Calculated results with some random noise added

crystal & space group & case & functional & result \\
\hline
3C-SiC & F-43m & Al on Si's site next to Al on Si's site & approximate DFT-HSE06 & (0/1−) defect level above the top of the valence band -0.28 eV \\
GaN & - & complex of As on the N site and a Ga self-interstitial & approximate DFT-HSE06 & (3+/1+) defect level above the top of the valence band 2.12 eV \\